Estimates, from a fitted model

NdIr2Ge2 displays an ML-estimated Debye temperature of 237 K.
KCs<sub>2</sub>ErCl<sub>6</sub> (potassium cesium erbium chloride) (Fm-3m) displays an ML-estimated formation enthalpy per atom of -2.49 eV per atom.
Cu<sub>1.85</sub>Zn<sub>1.1</sub>Sn<sub>0.98</sub>Ge<sub>0.02</sub>S<sub>4.1</sub> (I-4) displays an ML-estimated band gap of 1.62 eV.
TiCO3 displays an ML-estimated refractive index of 2.24.
Rb4P3Pd3O12 displays an ML-estimated band gap of 2.53 eV.
CuFeO<sub>5</sub>ScTb displays an ML-estimated band gap of 1.60 eV.
Ca<sub>0.12</sub>Ce<sub>0.88</sub>Cu<sub>2</sub>Si<sub>2</sub> (calcium cerium copper silicide) (I4/mmm) displays an ML-estimated in-plane lattice constant of 0.5209 nm.
Cs<sub>2</sub>Li<sub>0.96</sub>K<sub>0.04</sub>YCl<sub>6</sub> displays an ML-estimated band gap of 7.66 eV.
intermetallic La<sub>6</sub>Gd<sub>39</sub>CuAu displays an ML-estimated melting point of 1400 kelvins.
Ca<sub>0.8</sub>Pd<sub>0.2</sub>TiGeO<sub>5</sub> (P2<sub>1</sub>/c) displays an ML-estimated band gap of 2.01 eV.
Mo3C (Pm-3n) displays an ML-estimated Young's modulus of 328 GPa.
intermetallic Co<sub>4</sub>Pr<sub>3</sub>Sn<sub>13</sub> displays an ML-estimated elastic constant C11 of 153 GPa.